Neither calculated nor measured, every value below is a machine-learned model's estimate of what the named method would find. Some random noise has been added.

Question: For the vacancy-centred Te3InV cluster in diamond cubic silicon (Fd-3m) (remark: all defects neutral), what is the total vacancy-dopant binding energy in ML-predicted HSE06 hybrid DFT? Answer: about 9.6 eV.
For the sequential binding energy (energy with which the preformed neutral cluster holds one further neutral interstitial) of interstitial Na trapped by the Sb4V cluster in Si, ML-predicted HSE06 hybrid DFT yields 1.4 eV.
The E_b (neutral pair from neutral constituents, isolated defects minus complex) that ML-predicted HSE06 hybrid DFT assigns to a defect pair of phosphorus on the silicon site and a nitrogen interstitial (P_Si–Nᵢ) in zinc blende Si₀.₅Ge₀.₅ (No. 216, an ordered alloy) is 0.7 eV.
The pair binding energy for neutral defects (> 0 is attractive) for a Zr–Ti defect pair (Zrᵢ–Ti_{La}) in A-lanthanum oxide, according to ML-predicted HSE06 hybrid DFT, is 1.49 eV.
We report the ML-predicted r2SCAN meta-GGA work of separation (relaxed separated slabs minus the joined interface, per unit area, with the impurity on its preferred side) for the In(101)-on-rock salt-type HfC(001) interface carrying S at a coverage of 0.50 ML (remark: not checked against measurements) as about 0.4 J/m^2.
For Pt on Al's site next to interstitial Ta in wurtzite AlN (P63mc), we find the ML-predicted HSE06 hybrid DFT pair binding energy (neutral defects, positive if bound) to be 5.65 eV.
The ML-predicted r2SCAN meta-GGA data give the interfacial work of separation (both surfaces relaxed, impurity retained by the one that binds it more strongly) for Co(0001) on delafossite-type PdCoO2(01-12) with 5.8 F atoms per square nanometre between them (remark: not checked against measurements) as 1.0 J/m^2.
ML-predicted r2SCAN+rVV10 predicts the relaxed work of adhesion for Y(0001) on β-YF3-type YF3(010) with C at 5.4 atoms per nm² where the two meet (remark: this method failed a lab check: a work of adhesion's change between two substrates) to be 0.8 J/m^2.
